# Machine-learning estimates for real and hypothetical materials

With ML-PBEsol + spin-orbit coupling, we obtain for Sc₃TiPd₄ (#139) a phonon-limited resistivity at 300 K of 30.0 μΩ cm.